ML-r2SCAN meta-GGA predicts that Hf3Ti3CoSn2 (space group P63mc) has a ρ × λ (worst axis) of 53 ×10⁻¹⁶ Ω m².
ML-r2SCAN meta-GGA gives Sc3Mn3Nb12V5S2 (space group P1) a cohesive energy of 5.39 eV/atom.